Estimates, from a fitted model

For each compound: ML-estimated bandgap [eV]; ML-estimated atomic volume [Å³]; ML-estimated melting point T_m [K]; ML-estimated thermal conductivity [W/m·K]
Cd0.14Hg0.86Te (space group F-43m) is 0.14, 33.6, 924, 0.91
CuBa₂S₃ is 1.68, 26.0, 1457, 1.05
CLYB (space group P2₁/c) is 5.80, 34.1, 959, 0.482
Al2InP3 (space group Cc) is 2.34, 21.9, 1730, 16.9
CaSe₂Ti₂O₁₁ (space group R3̄m) is 3.06, 13.20, 1235, 2.11
SnAl₂BaS₆ is 2.97, 24.2, 1310, 0.89
Hg₄Br₇ is 3.20, 32.1, 504, 0.494
Ge₀.₁TeP₀.₉ is 0.86, 26.9, 709, 1.34
KTa₀.₇Nb₂.₃O₈ is 3.61, 14.79, 1748, 1.92
Ba₃Ho₂Sb₄Se₁₆ is 1.26, 28.6, 1139, 0.51
Pr₀.₉₈Lu₀.₀₂FeO₃ is 2.03, 11.93, 2021, 5.0
Y₄InCsO₈ is 4.59, 15.34, 2208, 2.10
Ni2O3 is 0.90, 9.26, 1438, 9.4
FeGd₂S₄ (space group Fd3̄m) is 1.42, 22.3, 1766, 1.49
CeO0.96Cl0.04SbTe2 is 0.39, 26.6, 1264, 0.68
In3SiAg3S8 is 2.22, 22.5, 1179, 0.66